Approximate values from a learned model for possibly hypothetical materials (not first-principles results).

ML-HSE06+SOC gives In0.25Ga0.75As/AlP on In0.375Ga0.625As(001) (remark: this method failed a lab check) a CBM of AlP relative to In₀.₂₅Ga₀.₇₅As of 0.10 eV.

ML-HSE06+SOC predicts that the In₀.₃₁₂₅Ga₀.₆₈₇₅As₀.₈₁₂₅Sb₀.₁₈₇₅/In₀.₆₈₇₅Al₀.₃₁₂₅As heterojunction, (001) orientation, at the in-plane lattice constant of InP (remark: this method failed a lab check) has a CBM of In₀.₆₈₇₅Al₀.₃₁₂₅As relative to In₀.₃₁₂₅Ga₀.₆₈₇₅As₀.₈₁₂₅Sb₀.₁₈₇₅ of 0.17 eV.

ML-HSE06+SOC predicts that the AlAs₀.₇₅P₀.₂₅/Cd₀.₂₅Mg₀.₇₅S heterojunction, (001) orientation, at the in-plane lattice constant of Ge (remark: this method failed a lab check) has a CBM of Cd₀.₂₅Mg₀.₇₅S relative to AlAs₀.₇₅P₀.₂₅ of -0.01 eV.

ML-HSE06+SOC gives the gallium antimonide/Zn₀.₆₂₅Mg₀.₃₇₅Se₀.₂₅Te₀.₇₅ heterojunction, (001) orientation, at the in-plane lattice constant of GaSb (remark: this method failed a lab check) a CBM of Zn₀.₆₂₅Mg₀.₃₇₅Se₀.₂₅Te₀.₇₅ relative to GaSb of 0.40 eV.

ML-HSE06+SOC predicts that the gallium antimonide/In₀.₂₅Al₀.₇₅Sb heterojunction, (001) orientation, at the in-plane lattice constant of InP (remark: this method failed a lab check) has a CBM of In₀.₂₅Al₀.₇₅Sb relative to GaSb of -0.09 eV.

ML-HSE06+SOC predicts that the germanium/Si₀.₉₃₇₅Sn₀.₀₆₂₅ heterojunction, (110) orientation, at the in-plane lattice constant of In₀.₃₁₂₅Al₀.₂₅Ga₀.₄₃₇₅As (remark: this method failed a lab check) has a CBM of Si₀.₉₃₇₅Sn₀.₀₆₂₅ relative to Ge of -0.12 eV.

ML-HSE06+SOC predicts that the Si₀.₃₁₂₅Ge₀.₅₉₃₇₅Sn₀.₀₉₃₇₅/Si₀.₅Ge₀.₅ heterojunction, (001) orientation, at the in-plane lattice constant of Si₀.₇₁₈₇₅Ge₀.₂₈₁₂₅ (remark: this method failed a lab check) has a CBM of Si₀.₅Ge₀.₅ relative to Si₀.₃₁₂₅Ge₀.₅₉₃₇₅Sn₀.₀₉₃₇₅ of -0.02 eV.

ML-HSE06+SOC gives In0.25Al0.25Ga0.5As/In0.25Ga0.75P on GaAs(110) (remark: this method failed a lab check) a CBM of In₀.₂₅Ga₀.₇₅P relative to In₀.₂₅Al₀.₂₅Ga₀.₅As of 0.14 eV.